Estimated by a model fitted to DFT

| Crystal | Symmetry | Case | Functional | Result |
|---|---|---|---|---|
| monoclinic hafnium(IV) oxide | P2<sub>1</sub>/c, No. 14 | Al-K pair (Al<sub>Hf</sub>–K<sub>i</sub>) | ML-estimated HSE06 | binding energy of the complex ((Al<sub>Hf</sub>-K<sub>i</sub>)<sup>•</sup> from Al<sub>Hf</sub><sup>×</sup> + K<sub>i</sub><sup>•</sup>, energy released on pairing) 0.84 eV |
| monoclinic zirconium(IV) oxide | P2<sub>1</sub>/c, No. 14 | Sn-N pair (Sn<sub>Zr</sub>–N<sub>i</sub>) | ML-HSE06 | binding energy of the complex (E<sub>F</sub> at the CBM, energy released on pairing) -0.43 eV |
| zinc-blende ZnSe | - | O-Cr pair (O<sub>Se</sub>–Cr<sub>i</sub>) | ML-HSE06 | binding energy of the complex ((O<sub>Se</sub>-Cr<sub>i</sub>)<sup>•</sup> from O<sub>Se</sub><sup>×</sup> + Cr<sub>i</sub><sup>•</sup>, energy released on pairing) 0.3 eV |
| monoclinic gallium sesquioxide | - | Zr-Cr pair (Zr<sub>Ga</sub>–Cr<sub>i</sub>) | estimated HSE06 | binding energy of the complex ((Zr<sub>Ga</sub>-Cr<sub>i</sub>)<sup>••••</sup> from Zr<sub>Ga</sub><sup>•</sup> + Cr<sub>i</sub><sup>•••</sup>, energy released on pairing) -1.17 eV |
| hexagonal gallium mononitride | - | C-Fe pair (C<sub>Ga</sub>–Fe<sub>i</sub>) | surrogate HSE06 | binding energy of the complex ((C<sub>Ga</sub>-Fe<sub>i</sub>)<sup>×</sup> from C<sub>Ga</sub><sup>•</sup> + Fe<sub>i</sub><sup>×</sup> + e⁻, energy released on pairing) 1.57 eV |
| 4H-carborundum | - | Bi-Br pair (BiSi–BrC) | ML-estimated HSE06 | binding energy of the complex ((Bi<sub>Si</sub>-Br<sub>C</sub>)<sup>•</sup> from Bi<sub>Si</sub><sup>×</sup> + Br<sub>C</sub><sup>•</sup>, energy released on pairing) 1.46 eV |
| quartz (silicon(IV) oxide) | P3<sub>2</sub>21, No. 154 | Lu-N pair (LuSi–NO) | ML-HSE06 | binding energy of the complex (E<sub>F</sub> at the CBM, energy released on pairing) -1.56 eV |
| anatase TiO2 | I41/amd | Na on Ti's site next to Nb on Ti's site | surrogate HSE06 | binding energy of the complex ((Na<sub>Ti</sub>-Nb<sub>Ti</sub>)′′ from Na<sub>Ti</sub>′′′ + Nb<sub>Ti</sub><sup>•</sup>, energy released on pairing) 0.31 eV |
| cubic boron monoarsenide | - | Te-Co pair (Te<sub>As</sub>–Co<sub>i</sub>) | ML-HSE06 | binding energy of the complex (E<sub>F</sub> at the CBM, energy released on pairing) 0.2 eV |
| zinc-blende GaP | F-43m | Lu on Ga's site next to Mo on Ga's site | ML-predicted HSE06 | binding energy of the complex ((Lu<sub>Ga</sub>-Mo<sub>Ga</sub>)′ from Lu<sub>Ga</sub><sup>×</sup> + Mo<sub>Ga</sub>′, energy released on pairing) 0.14 eV |
| cubic diindium trioxide | - | Be-Cu pair (Be<sub>In</sub>–Cu<sub>i</sub>) | ML-predicted HSE06 | binding energy of the complex ((Be<sub>In</sub>-Cu<sub>i</sub>)<sup>••</sup> from Be<sub>In</sub><sup>×</sup> + Cu<sub>i</sub><sup>••</sup>, energy released on pairing) 1.68 eV |
| ordered Hf<sub>0.5</sub>Zr<sub>0.5</sub>O<sub>2</sub> | Pc, No. 7 | In-Mg pair (InHf–MgHf), an ordered alloy | surrogate HSE06 | binding energy of the complex ((In<sub>Hf</sub>-Mg<sub>Hf</sub>)<sup>•</sup> from In<sub>Hf</sub><sup>×</sup> + Mg<sub>Hf</sub><sup>•</sup>, energy released on pairing) 0.96 eV |
| beta-trisilicon tetranitride | - | C-K pair (C<sub>N</sub>–K<sub>i</sub>) | estimated HSE06 | binding energy of the complex ((C<sub>N</sub>-K<sub>i</sub>)<sup>••</sup> from C<sub>N</sub><sup>•</sup> + K<sub>i</sub><sup>•</sup>, energy released on pairing) -0.51 eV |
| c-elemental silicon | - | B-N pair (B<sub>Si</sub>–N<sub>i</sub>) | ML-estimated HSE06 | binding energy of the complex ((B<sub>Si</sub>-N<sub>i</sub>)<sup>×</sup> from B<sub>Si</sub>′ + N<sub>i</sub><sup>•</sup>, energy released on pairing) 1.24 eV |
| wurtzite zinc monoxide | P6<sub>3</sub>mc, No. 186 | H-Zn pair (H<sub>i</sub>–Zn<sub>i</sub>) | ML-predicted HSE06 | binding energy of the complex ((H<sub>i</sub>-Zn<sub>i</sub>)<sup>•••</sup> from H<sub>i</sub><sup>•</sup> + Zn<sub>i</sub><sup>••</sup>, energy released on pairing) -0.88 eV |
| MgO | Fm-3m | Ge on Mg's site next to N on O's site | ML-predicted HSE06 | binding energy of the complex ((Ge<sub>Mg</sub>-N<sub>O</sub>)<sup>•</sup> from Ge<sub>Mg</sub><sup>••</sup> + N<sub>O</sub>′, energy released on pairing) 2.36 eV |